1. Ag2ScAlTe4 in I-4: ML-r2SCAN+rVV10 effective mass of electrons 1.15 m0
2. Na(GeH4ON2)Cl·H2O in C2: ML-r2SCAN+rVV10 effective mass of electrons 0.51 m0
3. Mg2ZnF6 in Cmmm: ML-DFT (r2SCAN) effective mass of electrons 0.54 m0
4. LiCu3TiTe4 in P-43m: ML-DFT (r2SCAN) effective mass of electrons 1.67 m0
5. Zr2SbON3 in P-3m1: ML-DFT (r2SCAN) effective mass of electrons 0.60 m0
6. NaTeO3F in P-3m1: ML-DFT (r2SCAN) effective mass of electrons 0.59 m0
7. AgRuMoO6 in P1: ML-DFT (r2SCAN) effective mass of electrons 2.8 m0
8. AlCO2N in C2/c: ML-r2SCAN, without spin-orbit coupling, over all directions effective mass of electrons 1.66 m0
9. RbKPdCl4 in Pmmm: ML-r2SCAN+rVV10 effective mass of electrons 1.05 m0
10. NaPb2NdTi4O12 in Pm: ML-DFT (r2SCAN) effective mass of electrons 1.38 m0
11. ordered Mg0.5Hg0.5Br2 in R-3m: ML-r2SCAN+rVV10 effective mass of electrons 0.39 m0
12. Ni2Sc2O5 in P-3: ML-r2SCAN+U effective mass of electrons 7.3 m0
13. La2NdH3Se3 in P4/nmm: ML-DFT (r2SCAN) effective mass of electrons 0.40 m0
14. GeBi4PdSe10 in P-1: ML-DFT (r2SCAN) effective mass of electrons 0.58 m0
15. Ta2V4O9 in Fmmm: ML-r2SCAN+U effective mass of electrons 2.76 m0
16. VSb2PPbSeO10 in P-1: ML-DFT (r2SCAN) effective mass of electrons 10.3 m0
17. Pd2AuCl11 in Pm-3m: ML-r2SCAN+rVV10 effective mass of electrons 0.87 m0
18. Be2ZnAs2 in P3m1: ML-DFT (r2SCAN) effective mass of electrons 0.31 m0
19. CsEuTaS4 in P2_1/m: ML-r2SCAN+rVV10 effective mass of electrons 1.35 m0
20. Ca6Sn2S in P2_1/c: ML-DFT (r2SCAN) effective mass of electrons 0.37 m0
21. strontium hexafluorogermanate (SrGeF6) in Cccm: ML-DFT (r2SCAN) effective mass of electrons 0.65 m0
22. Cs3ClF6 in Immm: ML-DFT (r2SCAN) effective mass of electrons 8.0 m0
23. Dy3FeAlSe7 in P6_3: ML-DFT (r2SCAN) effective mass of electrons 5.2 m0
24. NaYSbF6 in P-1: ML-DFT (r2SCAN) effective mass of electrons 2.01 m0